ML estimates for possibly hypothetical materials (not first-principles results)

[ML-DFT (r2SCAN)] amorphous SiO2/HfO2 stack with a layer of rubidium oxide at a cation areal density of 10.9×10¹⁴ cm⁻² (remark: a learned potential made the glass; this method failed a lab check; the HfO2 is largely crystalline): threshold voltage shift ΔVth = -2.192 V
[ML-hybrid DFT (HSE06)] B1 C2 Cs1 F8 in #11: estimated band gap = 8.86 eV
[ML-r2SCAN with HSE06's shift] non-crystalline Al32.6Ti6.2O61.2 (remark: a learned potential made the glass; this method failed a lab check): estimated Tauc optical gap = 4.34 eV
[ML-r2SCAN with HSE06's shift] non-crystalline (Si0.58Hf0.42)O2 (remark: a learned potential made the glass; this method failed a lab check): estimated Tauc optical gap = 6.10 eV
[ML-DFT (r2SCAN)] Ba4 Er1 O12 Ru3 in #8: formation enthalpy = -2.40 eV/atom
[ML-r2SCAN+U and HSE06] F8 In2 Mn1 in #12: electronic part of the relative permittivity (εel) = 2.32
[ML-DFT (r2SCAN)] TaAl3 deposited on CdZnTe2 (110): γ_int = 1.34 J m-2
[ML-DFT (r2SCAN)] MoIr on AlN(0001): γ_int = 2.68 J m-2
[ML-DFT (r2SCAN)] C5 Na2 O13 Sr2 in #2: electronic contribution to the dielectric constant from r2SCAN = 2.40
[ML-DFT (r2SCAN)] O7 S4 Zn3 in #160: compression modulus = 61 GPa
[ML-r2SCAN+rVV10] Zn (0001) deposited on HfO2 (100) (polar orthorhombic hafnia type) (remark: this method failed a lab check): work of separation W_sep = 0.53 J m-2
[ML-r2SCAN+rVV10] Cl6 In2 Rb1 Y1 in #146: effective mass of a hole (m*h) = 4.0 mₑ
[ML-DFT (r2SCAN)] non-crystalline Nb21.4Zr8.3O70.2 (remark: a learned potential made the glass): static dielectric constant ε0 = 23.2
[ML-HSE06+SOC] Ga0.25Al0.75P/GaAs, coherently strained to (001)-oriented GaAs (remark: this method failed a lab check): band offset CBM(GaAs) − CBM(Al0.75Ga0.25P) = 0.22 eV
[ML-DFT (r2SCAN)] Pt1 S4 Sb6 in #63: formation enthalpy = -0.23 eV/atom
[ML-r2SCAN with HSE06 band edges] SbO(AsO4) in P212121, Sn on Sb's site (remark: further charges may be stable): (+/0) level relative to the valence band maximum = 0.76 eV